Estimated by a model fitted to DFT

| Crystal | Method | Remark | Work of separation [J/m²] |
|---|---|---|---|
| film of TbAs(100) on ZrSi(010) | surrogate r2SCAN+rVV10 | - | 1.33 |
| CoAl(110) on La2O3(0001) (A-type sesquioxide structure) | surrogate r2SCAN+rVV10 | this method failed a lab check: a work of adhesion's change between two substrates | 1.05 |
| film of PrCd(100) on TiGa3(101) | surrogate r2SCAN+rVV10 | - | 2.73 |
| Fm-3m VH2(110) on F-43m ZnTe(110) | surrogate r2SCAN+rVV10 | this method failed a lab check: work of separation | 0.86 |
| P63/mmc Mg(0001) on Cmcm VB(010) | surrogate r2SCAN+rVV10 | - | 2.73 |
| film of Pr(0001) on MnSb(10-10) | surrogate r2SCAN+rVV10 | - | 2.1 |
| film of LaGa2(0001) on SrAgP(0001) | surrogate r2SCAN+rVV10 | this method failed a lab check: work of separation | 1.96 |
| film of Gd2BiO2(001) on Ni3Sn4(001) | surrogate r2SCAN+rVV10 | - | 2.21 |
| CuPd(110) on HfO2(110) (polar orthorhombic hafnia structure) | surrogate r2SCAN+rVV10 | this method failed a lab check: a work of adhesion's change between two substrates | 1.62 |
| Pm-3m YAg(110) on I41md TaP(103) | surrogate r2SCAN+rVV10 | - | 2.5 |
| film of TbHg(110) on Cu2SnTe3(010) | surrogate r2SCAN+rVV10 | - | 1.59 |
| film of ZrMo2(111) on Ti2GaC(0001) | surrogate r2SCAN+rVV10 | - | 5.4 |
| Fm-3m Ca(100) on F-43m GaP(110) | surrogate r2SCAN+rVV10 | this method failed a lab check: work of separation | 1.61 |
| film of Mn5Ge3(10-10) on YAg(100) | surrogate r2SCAN+rVV10 | - | 2.81 |
| Ga2O3(0001) (corundum structure) covered by Ce(001) | surrogate r2SCAN+rVV10 | this method failed a lab check: a work of adhesion's change between two substrates | 2.61 |
| P63/mmc PtSn(10-10) on R-3c LaAlO3(01-12) | surrogate r2SCAN+rVV10 | this method failed a lab check: work of separation | 1.17 |
| film of Ta2N(11-2-1) on Ti2O(01-11) | surrogate r2SCAN+rVV10 | - | 4.33 |
| film of KI(100) on PbTe(110) | surrogate r2SCAN+rVV10 | - | 0.27 |
| film of RbI(110) on Sr2GeSe4(010) | surrogate r2SCAN+rVV10 | - | 0.38 |
| film of V3Si(110) on TaC(100) | surrogate r2SCAN+rVV10 | - | 3.67 |
| film of Fe(110) on CaSO4(100) | surrogate r2SCAN+rVV10 | this method failed a lab check: work of separation | 0.58 |
| Os(0001) on B-ended MgB2(10−14) (aluminium diboride structure) | surrogate r2SCAN+rVV10 | this method has passed no lab check, and failed one on pairs that react | 3.56 |
| LaPO4(001) (monazite structure) covered by Rh(111) | surrogate r2SCAN+rVV10 | this method failed a lab check: a work of adhesion's change between two substrates | 0.94 |
| film of KZnF3(110) on LaRhO3(001) | surrogate r2SCAN+rVV10 | - | 2.06 |